Estimates, from a fitted model

# ML-estimated shear modulus [gigapascals]; ML-estimated θ_D [K]; ML-estimated formation enthalpy [eV/atom]; ML-estimated polycrystalline bulk modulus [GPa]
NbBa2Li3N4: 40 355 -0.98 68
Er1.05Al0.95: 39 271 -0.47 72
Sr3Sb1.99Te0.01: 19 198 -1.14 34.9
LaDyS3: 35 283 -2.40 78
Ca2Pr5Sb5O: 35 233 -1.55 63
AlNi2Pd2: 65 356 -0.45 177
BaPtGe2.94Al0.06: 43 279 -0.66 85
Cd2AlK5F12: 20 317 -3.04 43.8
Ir0.885N0.0011S0.1109O0.0018: 160 338 0.02 318
BiCsTiO4: 21 232 -2.32 35.4
LiAl(HO)4: 24 528 -1.88 37.3
Ca0.97Eu0.03: 8 221 -0.04 18.0
Au2Pt5Ir2Fe4La: 71 251 -0.32 193
Mn6Tl6W2O21: 34 271 -1.69 87
Ti3Si0.66Ge0.34C2: 140 748 -0.90 175
Pt0.99Mg0.01: 64 238 0.00 287
Sr0.85Ba0.15: 5.6 134 -0.01 11.4
GdRh3C0.28B0.72: 71 318 -0.70 183
Cu4Sn0.95Ge0.05P10: 48 415 -0.17 75
Mn2CrRh8: 110 412 -0.18 215
W2Sr3O9 (R-3c): 42 328 -2.87 90
Pd2Ir2Cs3F15: 13 182 -2.08 27.6
BaFe0.09As2Mn1.91: 29 255 -0.81 46.6
Ti2GeN: 90 525 -1.26 194
Dy2SrAl2S7: 30 304 -1.98 59
YbZn4: 34 263 -0.31 66
RbCsS: 7.0 139 -1.27 17.3
Ga4Cs7F19: 11 195 -3.07 22.0
Cr3Ce7N10: 80 411 -1.58 155
VRhTa (Im-3m): 80 322 -0.32 233
PdRuAs: 57 283 -0.34 187
Zr3CAs: 90 367 -1.10 150